Approximate values from a learned model for materials that may not exist.

a-As8Ge23S49Te20; ML-r2SCAN+rVV10 (remark: a learned potential made the glass); E: 16.6 GPa
a-Ga0.76Hf0.24O1.62; ML-r2SCAN+rVV10 (remark: a learned potential made the glass); E: 122 GPa
a-Ge24Se57Te19; ML-r2SCAN+rVV10 (remark: a learned potential made the glass); E: 15.4 GPa
amorphous 70.2TeO2·8.2La2O3·8.8Al2O3·12.9PbO; ML-r2SCAN+rVV10 (remark: a learned potential made the glass); E: 46.0 GPa
a-Sn0.61Zr0.27Si0.12O2; ML-r2SCAN+rVV10 (remark: a learned potential made the glass); E: 120 GPa
a-Ta0.61Ge0.21Ti0.18O2.305; ML-r2SCAN+rVV10 (remark: a learned potential made the glass); E: 87 GPa
a-Al0.29Si0.25Hf0.24Zn0.22O1.635; ML-r2SCAN+rVV10 (remark: a learned potential made the glass); E: 111 GPa
a-As51Se4Sn45; ML-r2SCAN+rVV10 (remark: a learned potential made the glass); E: 43.5 GPa
a-Ba54Hf21Se25; ML-r2SCAN+rVV10 (remark: a learned potential made the glass); E: 24.0 GPa
a-AlHfOxNy (Al:Hf = 71:29, O:N = 66:34); ML-r2SCAN+rVV10 (remark: a learned potential made the glass); E: 173 GPa
amorphous In45Ca44W11 oxide; ML-r2SCAN+rVV10 (remark: a learned potential made the glass); E: 83 GPa
a-ZrAlYOxNy (Zr:Al:Y = 41:34:25, O:N = 75:25); ML-r2SCAN+rVV10 (remark: a learned potential made the glass); E: 136 GPa
a-As13Te57Y30; ML-r2SCAN+rVV10 (remark: a learned potential made the glass); E: 33.6 GPa
a-Hf0.63Mg0.25Ba0.12O1.63; ML-r2SCAN+rVV10 (remark: a learned potential made the glass); E: 119 GPa
Fe80Si12Zr8 amorphous alloy; ML-DFT-r2SCAN (remark: a learned potential made the glass; the modulus is about 15% above a fully relaxed glass's); E: 142 GPa
a-Si0.61B0.24C0.15 (ρ = 2.314 g/cm³); ML-r2SCAN+rVV10 (remark: a learned potential made the glass); E: 142 GPa
amorphous Hf86Mo14 oxide; ML-r2SCAN+rVV10 (remark: a learned potential made the glass); E: 132 GPa
a-Al0.75W0.2Zr0.05O1.825; ML-r2SCAN+rVV10 (remark: a learned potential made the glass); E: 114 GPa
a-Ca0.85Nb0.15O1.225; ML-r2SCAN+rVV10 (remark: a learned potential made the glass); E: 73 GPa
amorphous Ca65Ge30Ga5; ML-DFT-r2SCAN (remark: a learned potential made the glass; the modulus is about 15% above a fully relaxed glass's); E: 33.0 GPa
a-Zn0.93Y0.07O1.035; ML-r2SCAN+rVV10 (remark: a learned potential made the glass); E: 88 GPa
amorphous Sb20In18Te55S7; ML-r2SCAN+rVV10 (remark: a learned potential made the glass); E: 23.0 GPa
B12Ta12W76 amorphous alloy; ML-DFT-r2SCAN (remark: a learned potential made the glass; the modulus is about 15% above a fully relaxed glass's); E: 235 GPa
amorphous Sn52Ga25Ge23 oxide; ML-r2SCAN+rVV10 (remark: a learned potential made the glass); E: 114 GPa
amorphous Pb59Sc41 oxide; ML-r2SCAN+rVV10 (remark: a learned potential made the glass); E: 48.9 GPa
a-Al0.37B0.34Sn0.29O1.645; ML-r2SCAN+rVV10 (remark: a learned potential made the glass); E: 111 GPa
B13P24Ti21W42 amorphous alloy; ML-DFT-r2SCAN (remark: a learned potential made the glass; the modulus is about 15% above a fully relaxed glass's); E: 212 GPa
a-La0.41Hf0.41Zr0.18O1.795; ML-r2SCAN+rVV10 (remark: a learned potential made the glass); E: 110 GPa
a-Ge10In15S75; ML-r2SCAN+rVV10 (remark: a learned potential made the glass); E: 20.3 GPa
a-YSiOxNy (Y:Si = 59:41, O:N = 95:5); ML-r2SCAN+rVV10 (remark: a learned potential made the glass); E: 102 GPa
amorphous C88B6N6 at 3.057 g/cm³; ML-r2SCAN+rVV10 (remark: a learned potential made the glass); E: 660 GPa
amorphous Si31Se69; ML-r2SCAN+rVV10 (remark: a learned potential made the glass); E: 12.2 GPa